Surrogate-model predictions

| compound | functional | remark | interface separation energy [J/m2] |
|---|---|---|---|
| P3_121 IrGe4 (0001) on a P6/mmm NbB2 (0001) substrate | ML-estimated r2SCAN+rVV10 | - | 4.2 |
| Fd-3m HfMo2 (111) on a P-3m1 La2O3 (0001) substrate | ML-estimated r2SCAN+rVV10 | this method failed a lab check: work of separation | 1.88 |